These calculated values have been blurred a little, so none is exact

Within approximate HSE06, a Mg_Si-Mg_Si pair in β-silicon nitride is found to have a complex binding energy for (Mg_Si-Mg_Si)[-3] from Mg_Si[-2] + Mg_Si[-1] (energy cost of separating the pair) of -0.83 eV. Within approximate HSE06, a Mg_Ga-V_N pair in hexagonal gallium(III) nitride is found to have a complex binding energy for E_F at the VBM (energy cost of separating the pair) of 1.48 eV. Diffusion of the Ta_Ti-V_Ti complex in rock-salt titanium mononitride was studied in approximate r2SCAN, where its migration barrier for 3D percolation equals 4.71 eV. A La_Zr-Nb_Zr pair in baddeleyite (zirconium oxide) was studied in approximate HSE06, where its complex binding energy for (La_Zr-Nb_Zr)[-2] from La_Zr[-1] + Nb_Zr[-1] (energy cost of separating the pair) equals 0 eV. Al on Hf's site next to Zr on Hf's site in HfO2 (Pca21) was studied in approximate HSE06, where its complex binding energy for E_F at midgap (energy cost of separating the pair) equals 0.12 eV. A Cl_C-P_Si pair in 4H-silicon carbide (P63mc, #186) was studied in approximate HSE06, where its (+3/+2) defect level above the top of the valence band equals 0.48 eV. Beryllium diffusing interstitially in ordered crystalline IGZO (+2 charge state) was studied in approximate HSE06, where its migration energy along [0 1 0] equals 1.48 eV. A N_B-N_B pair in hexagonal boron nitride was studied in approximate HSE06 (remark: the host may rearrange around N_B–N_B(-1)), where its (0/-1) defect level above the top of the valence band equals 4.7 eV. Within approximate HSE06, Sn on Si's site next to a vacancy of Si in diamond cubic Si (Fd-3m) (remark: the host may rearrange around v_Si(-2)) is found to have a complex binding energy for (Sn_Si-V_Si)[-2] from Sn_Si[0] + V_Si[-2] (energy cost of separating the pair) of 1.38 eV. A V_O-H_i pair in zirconium orthosilicate (I41/amd, #141) was studied in approximate HSE06 (remark: the atom fills the vacancy), where its complex binding energy for E_F at midgap (energy cost of separating the pair) equals 1.64 eV. Within approximate HSE06, a C_O-Ti_Al pair in α-aluminium oxide (R-3c, #167) (remark: C_O–Ti_Al(+7) may not be converged; the host may rearrange around C_O–Ti_Al(+7); C_O(+6) may not be converged) is found to have a complex binding energy for (C_O-Ti_Al)[+7] from C_O[+6] + Ti_Al[+1] (energy cost of separating the pair) of -2.42 eV. Within approximate HSE06, a F_i-H_i pair in bixbyite indium sesquioxide (Ia-3, #206) (remark: F_i can rearrange into a lower defect) is found to have a complex binding energy for E_F at the CBM (energy cost of separating the pair) of 0.6 eV. A Sn_In-V_In pair in zinc-blende indium(III) phosphide (F-43m, #216) was studied in approximate HSE06 (remark: Sn_In–v_In(0) can rearrange into a lower defect; Sn_In–v_In can rearrange into a lower defect; v_In(0) can rearrange into a lower defect; the host may rearrange around v_In(0); v_In can rearrange into a lower defect), where its complex binding energy for neutral defects (energy cost of separating the pair) equals 1.24 eV. An In_Zn-H_i pair in wurtzite zinc(II) oxide was studied in approximate HSE06, where its complex binding energy for neutral defects (energy cost of separating the pair) equals -0.62 eV. Within approximate HSE06, In migration by the interstitial mechanism in AlAs (F-43m) (zinc-blende, charge +1) is found to have a migration barrier for 3D percolation of 1.03 eV. A B_Ge-B_Si pair in zinc-blende SiGe (compositionally ordered alloy) was studied in approximate HSE06 (remark: at or just beyond a band edge in HSE06), where its (0/-2) defect level below the bottom of the conduction band equals 1.16 eV. Ga_As in zinc-blende gallium(III) arsenide was studied in approximate HSE06, where its (-1/-2) defect level above the top of the valence band equals 0.68 eV. Hydrogen diffusing interstitially in orthorhombic disilicon dinitride oxide (+1 charge state) was studied in approximate r2SCAN, where its migration energy along [0 0 1] equals 1.99 eV. A Ga_Hf-Ta_Hf pair in HZO (Pc, #7) (compositionally ordered alloy) was studied in approximate HSE06 (remark: some electrons of Ga_Hf–Ta_Hf(-5) may be the host's own; Ga_Hf–Ta_Hf(-5) may not be converged; the host may rearrange around Ga_Hf–Ta_Hf(-5); some electrons of Ga_Hf(-3) may be the host's own; the host may rearrange around Ga_Hf(-3); some electrons of Ta_Hf(-4) may be the host's own), where its complex binding energy for E_F at the CBM (energy cost of separating the pair) equals -0.77 eV. Al on Ti's site next to interstitial H in anatase TiO2 (I41/amd) was studied in approximate HSE06, where its complex binding energy for E_F at midgap (energy cost of separating the pair) equals 0 eV. Diffusion of the N_Se-V_Se complex in zinc-blende ZnSe (+1 charge state) was studied in approximate HSE06, where its migration barrier for 3D percolation equals 2.5 eV. Within approximate HSE06, a N_O-Na_Mg pair in rock-salt magnesia is found to have a complex binding energy for (N_O-Na_Mg)[-2] from N_O[-1] + Na_Mg[-1] (energy cost of separating the pair) of -1.04 eV. Within approximate HSE06, Cu migration by the interstitial mechanism in LiTaO3 (R3c) (rhombohedral, charge +1) is found to have a barrier to migration along the (0 0 1) plane of 0.41 eV. Titanium diffusing interstitially in hexagonal lanthanum(III) oxide (+2 charge state, unpaired electrons: 2) was studied in approximate HSE06 (remark: The lowest form's or the saddle's largest moves, in the smaller cell and then in HSE06, add up to over 0.8 Å, so HSE06's value is less sure), where its barrier to migration along the (0 0 1) plane equals 1.29 eV.